1. ScHgSn (010) (Imm2): ML-r2SCAN+rVV10 surface energy 0.93 J/m2
2. junction between Ga₀.₀₆₂₅In₀.₉₃₇₅As and In₀.₁₂₅Al₀.₈₇₅As₀.₁₂₅Sb₀.₈₇₅, pseudomorphic on GaSb(001): ML-HSE06 + SOC (remark: this method failed a lab check) band offset CBM(In₀.₁₂₅Al₀.₈₇₅As₀.₁₂₅Sb₀.₈₇₅) − CBM(In₀.₉₃₇₅Ga₀.₀₆₂₅As) 1.41 eV
3. C₂H₉GaN₂ (Cc): ML-DFT-r2SCAN (remark: without LO-TO splitting) highest phonon wavenumber at q = 0 (without LO–TO splitting) 3445 1/cm
4. Tl2Mg2O5 (P63/mmc), (10-10) surface: ML-DFT-r2SCAN VBM depth below vacuum 5.84 eV
5. junction between CdTe₀.₈₁₂₅Se₀.₁₈₇₅ and CdS₀.₁₂₅Se₀.₁₂₅Te₀.₇₅, pseudomorphic on Zn₀.₁₈₇₅Cd₀.₈₁₂₅Te(001): ML-HSE06 + SOC (remark: this method failed a lab check) band offset CBM(CdS₀.₁₂₅Se₀.₁₂₅Te₀.₇₅) − CBM(CdSe₀.₁₈₇₅Te₀.₈₁₂₅) -0.07 eV
6. Ca6SnO8 (Fm-3m), (100) surface, from the bulk band edges: ML-DFT-r2SCAN VBM depth below vacuum 4.99 eV
7. a-SiO₂-Ta₂O₅-MgO-TiO₂ (18.1 mol% MgO, 13 mol% Ta₂O₅ and 4.5 mol% TiO₂, balance SiO₂): an ML model of a learned potential mass density (ρ) 3.62 g/cc
8. orthorhombic perovskite GdRhO₃ (001): ML-DFT-r2SCAN surface energy 1.84 J/m2
9. Li2Fe3N3 (Cmce): ML-DFT-HSE06 predicted band gap Eg 0.80 eV
10. NiMoS₂ (R3̄m): ML-DFT-HSE06 predicted band gap Eg 0.00 eV
11. β-Ga2O3/β-AlGaO3 on β-Al1.5Ga0.5O3(001): an ML model of a dielectric-dependent hybrid + SOC (remark: this method failed a lab check) band offset VBM(β-Ga₂O₃) − VBM(β-AlGaO₃) 0.12 eV
12. NbGa₃/c-BN (001): ML-r2SCAN with HSE06 band edges (remark: this method failed a lab check) Ec − EF at the interface 3.10 eV